A fitted model's guesses for materials that may not exist:

Task: estimate the ML-DFT-r2SCAN result for Fe$_{8}$Mn$_{23}$Os in P4/mmm, #123.
Answer: cohesive energy 3.67 eV/atom

Task: estimate the ML-DFT-r2SCAN result for Mg5Al4In12Pt10 in F-43m.
Answer: cohesive energy 4.12 eV/atom

Q: What does ML-DFT-r2SCAN give for Ti2ZrCBi2 in P-1?
A: The cohesive energy is 5.15 eV/atom.

Q: What does ML-DFT-r2SCAN give for Ba$_{8}$Ca$_{18}$MgO$_{27}$ in R-3m, #166?
A: The cohesive energy is 5.46 eV/atom.

Q: What does ML-DFT-r2SCAN give for TiCo2Si2 in I4/mmm?
A: The cohesive energy is 5.26 eV/atom.

Task: estimate the ML-r²SCAN+rVV10 result for C$_{23}$H$_{28}$Cu$_{2}$O$_{5}$ in C2, #5.
Answer: cohesive energy 4.79 eV/atom

Task: estimate the ML-DFT-r2SCAN result for TiAgGa in Pnma.
Answer: cohesive energy 3.68 eV/atom

Q: What does ML-r²SCAN+rVV10 give for Ga$_{2}$PdSn$_{3}$O$_{8}$ in P4$_{3}$32, #212?
A: The cohesive energy is 4.77 eV/atom.

Task: estimate the ML-r²SCAN+rVV10 result for Ca$_{3}$ZrSe$_{5}$ in C2/m, #12.
Answer: cohesive energy 4.93 eV/atom

Q: What does ML-DFT-r2SCAN give for Mg$_{8}$Al$_{4}$AsN$_{3}$ in P4/mbm, #127?
A: The cohesive energy is 3.37 eV/atom.

Task: estimate the ML-r²SCAN+rVV10 result for K4SnGeP4S12 in R-3m.
Answer: cohesive energy 3.59 eV/atom

Task: estimate the ML-DFT-r2SCAN result for Ta$_{2}$V$_{4}$Ga$_{3}$C$_{3}$ in C2/c, #15.
Answer: cohesive energy 6.08 eV/atom

Task: estimate the ML-r²SCAN+rVV10 result for Ba2YVTe4 in P2/m.
Answer: cohesive energy 4.52 eV/atom

Q: What does ML-DFT-r2SCAN give for NbPt$_{6}$Ga in P4/mmm, #123?
A: The cohesive energy is 6.03 eV/atom.

Q: What does ML-DFT-r2SCAN give for Ta2InC in Cmmm?
A: The cohesive energy is 6.89 eV/atom.

Q: What does ML-DFT-r2SCAN give for Tl$_{2}$Th$_{2}$O$_{5}$ in Pnna, #52?
A: The cohesive energy is 6.22 eV/atom.

Task: estimate the ML-r²SCAN+rVV10 result for NbTeWSe$_{3}$I$_{4}$ in P1, #1.
Answer: cohesive energy 3.60 eV/atom

Task: estimate the ML-DFT-r2SCAN result for Mg$_{4}$Nb$_{3}$Fe$_{8}$Sn$_{2}$ in P4/mmm, #123.
Answer: cohesive energy 4.04 eV/atom

Q: What does ML-r²SCAN+rVV10 give for Sr$_{2}$GaBi$_{5}$ in I4mm, #107?
A: The cohesive energy is 2.87 eV/atom.

Q: What does ML-r²SCAN+rVV10 give for AuRbSe$_{3}$ in Cmc2$_{1}$, #36?
A: The cohesive energy is 3.04 eV/atom.

Task: estimate the ML-DFT-r2SCAN result for SrTi7BiN6O in Cmcm.
Answer: cohesive energy 6.07 eV/atom

Task: estimate the ML-r²SCAN+rVV10 result for Sc$_{2}$InAg$_{2}$Te$_{3}$ in Pmc2$_{1}$, #26.
Answer: cohesive energy 3.85 eV/atom

Task: estimate the ML-r²SCAN+rVV10 result for Cr$_{6}$H$_{16}$AgBF$_{4}$N$_{4}$ in C2/c, #15.
Answer: cohesive energy 3.66 eV/atom

Q: What does ML-r²SCAN+rVV10 give for NiBi3 in Pm-3m?
A: The cohesive energy is 3.02 eV/atom.

Q: What does ML-r²SCAN+rVV10 give for CsRbMoSe$_{4}$ in P2$_{1}$/m, #11?
A: The cohesive energy is 3.66 eV/atom.

Task: estimate the ML-DFT-r2SCAN result for LaNb$_{3}$Sn$_{2}$Ir$_{17}$ in Cmmm, #65.
Answer: cohesive energy 7.07 eV/atom

Q: What does ML-DFT-r2SCAN give for BaPt$_{2}$Ag$_{2}$ in C2/c, #15?
A: The cohesive energy is 4.24 eV/atom.

Q: What does ML-r²SCAN+rVV10 give for C$_{9}$H$_{14}$ClNTe$_{6}$ in C2/c, #15?
A: The cohesive energy is 4.09 eV/atom.

Q: What does ML-r²SCAN+rVV10 give for PtCl₄In₆ in P2₁/c?
A: The cohesive energy is 3.29 eV/atom.

Task: estimate the ML-DFT-r2SCAN result for Na4MgSiTeO8 in P63/mmc.
Answer: cohesive energy 4.50 eV/atom

Task: estimate the ML-DFT-r2SCAN result for Cr$_{2}$P$_{2}$N$_{3}$ in P6$_{3}$/mmc, #194.
Answer: cohesive energy 4.54 eV/atom

Task: estimate the ML-r²SCAN+rVV10 result for Sn$_{2}$BiAs in R3m, #160.
Answer: cohesive energy 3.08 eV/atom